Output of a DFT surrogate for materials that may not exist (not first-principles results).

ML-r2SCAN+rVV10 run on Sb2TeSe3 (space group P1) finished: energy separation to the next conduction band = 0.44 eV
ML-r2SCAN with HSE06 band edges run on Fe1 In1 O3 (space group Pna21, No. 33), H_i center, at the defect's most favorable μ limit (remark: further charges may be stable) finished: defect formation energy ΔH_D,q (q = -1, E_F = E_V) = 4.83 eV
ML-r2SCAN+SOC run on Br9 K2 Tc3 (space group C2/m, No. 12) finished: valence-band spin splitting = 0.00 meV
ML-r2SCAN run on Al2 As3 Ga1 O12 (space group P3121, No. 152), evaluated at temperature T = 300 K finished: percentage contribution of tunneling to thermal conductivity = 15.1
ML-r2SCAN run on Hf3Sc3SiSnB10 (space group P1) finished: ω_p,max = 3.96 eV
ML-r2SCAN run on HoSc2Ge2 (space group I4/mmm), (101) surface finished: direction-averaged surface stress (tensile positive) = 0.85 N/m
ML-r2SCAN+U run on Co1 Cu1 O7 P2 (space group P1, No. 1) finished: pressure derivative of the band gap = -8 meV/GPa
ML-r2SCAN run on Zr2Fe2Pd15 (space group R-3m) finished: density = 10.8 g/cm3
ML-r2SCAN+rVV10 run on S4 Sn1 Tl2 (space group C2/m, No. 12) finished: magnetic moment per atom = 0.000 μ_B/atom
ML-r2SCAN run on Br2 Cu3 H6 O6 Zn1 (space group R-3m, No. 166) finished: mass-specific isochoric heat capacity at 298 K = 0.553 J g⁻¹ K⁻¹
ML-r2SCAN run on C10H9ON4S (space group P-1, No. 2) finished: r2SCAN gap without SOC = 2.28 eV
ML-r2SCAN run on In5 W1 (space group P6322, No. 182) finished: widest gap in the phonon density of states = 3 1/cm
ML-r2SCAN run on Ir1 Pt6 Si5 (space group C2/m, No. 12) finished: μ_0M_s = 0.021 T
ML-r2SCAN run on Al5As2PSe3 (space group Pmm2) finished: vibrational free energy F_vib at T = 100 K = 40.7 meV atom⁻¹
ML-r2SCAN+rVV10 run on Ni3Al5S (space group R-3m) finished: density of states at the Fermi level = 0.331 per eV per atom
ML-r2SCAN run on B2 Ir1 Pt1 (space group Pmma, No. 51) finished: maximum local magnetic moment = 0.224 μB